Estimates, from a fitted model

Each compound, then its ML-estimated band gap [electron volts]
Sr3Er2(PS4)4 is 3.14
Ca₄O₂₁S₆V₂ is 2.87
Fe₂S₀.₀₆Se₀.₉₄O (space group #225) is 1.19
niobium tantalum cadmium oxide (Nb₀.₂₂Ta₁.₇₈CdO₆) is 3.89
Sn₀.₉₄Ge₀.₀₆Te (space group #225) is 0.20
NH6P0.62As0.38O4 is 5.86
nickel gallium oxide (Ni₀.₁Ga₁.₉O₃) is 4.57
Cu₂GeS₁.₀₂O₁.₉₈ is 1.88
thallium indium tin selenide (Tl₀.₉In₀.₇₄Sn₀.₂₆Se₂) is 1.63
BaCuFO is 3.11
F₂₈In₃Na₄Rb₆Sb₃ is 5.18
Sr3Tm4O9 (space group R3) is 5.55
zirconium hafnium copper sulfide (Zr₁.₇₈₅₆Hf₀.₀₇₄₄CuS₄) is 1.15
CdS₀.₉₇O₀.₀₃ is 2.36
Cl₆H₈N₂Se is 3.25
Se9Rh2F6 (space group I41/a) is 1.70
Cs2Mo3SO13 is 3.05
Li₂SrGe₀.₉₈Si₀.₀₂S₄ is 3.75
indium gallium bismuth arsenide (In₀.₅₃Ga₀.₄₇Bi₀.₁As₀.₉) is 0.45
Sr0.8Eu0.2S is 2.49
In₀.₅₃Ga₀.₃₇Al₀.₀₉₆Cd₀.₀₀₄As is 0.95
S₅Se₂Tb₂ is 1.64
Bi₂CoO₆ is 0.97
BNd₃O₃S₃ is 2.55